Surrogate-model predictions

formula, system, method, remark, -5/-6 level below the conduction band minimum [eV]
ferroelectric orthorhombic HfO2, 1NN complex of one Mn atom in place of a host Hf atom with the Hf vacancy, surrogate HSE06, shallow levels aren't counted, 2.19